Within ML-r2SCAN+rVV10, orthorhombic FrCuThSe3 (space group Cmcm) is found to have a me* of 0.9 m0. Sr2YMnO5 (space group C2/m) was studied in ML-r2SCAN+U, where its me* equals 2.2 m0. Within ML-DFT (r2SCAN), monoclinic KNaCdP2O7 (space group P2_1/c) is found to have a me* of 0.6 m0. Within ML-HSE06 with spin-orbit coupling where it matters, HoOBr (space group Pmmn) (carriers: electrons) is found to have a me* of 0.6 m0.